Estimates for ideal, clean interfaces

## VRh3 (111) on top of PbTe (100)
ML-r²SCAN+rVV10 results
remark: this method failed a lab check: work of separation
work of separation: 2.1 J/m²

## Y (0001) bonded to Pd2Si (0001) (Fe2P type)
ML-r²SCAN+rVV10 results
remark: this method has passed no lab check, and failed one on pairs that react
work of separation: 3.5 J/m²

## F-43m InSb(111)A on P-3m1 SrMg2Sb2(0001)
ML-r²SCAN+rVV10 results
work of separation: 0.9 J/m²

## PtSb (10-11) on top of PbSe (100)
ML-r²SCAN+rVV10 results
remark: this method failed a lab check: work of separation
work of separation: 1 J/m²

## NaBr (110) on top of LaCuOS (102)
ML-r²SCAN+rVV10 results
work of separation: 0.6 J/m²

## Al (111) on top of MnAs (10-10)
ML-r²SCAN+rVV10 results
work of separation: 1.4 J/m²

## AcH2 (111) on top of PdSi (011)
ML-r²SCAN+rVV10 results
work of separation: 2 J/m²

## cubic C (110) on top of Ba3SiO5 (112)
ML-r²SCAN+rVV10 results
work of separation: 0.5 J/m²